Properties predicted by machine learning for known or invented materials:

Within ML-r2SCAN with HSE06 band edges, the point defect H_i in scandium oxide (Sc2O3) (space group R-3c) (Δμ at the growth limit of lowest defect ΔHf) (remark: further charges may be stable) is found to have a formation energy E_f of the defect with charge +1 for a Fermi level at the top of the valence band of -1.83 eV.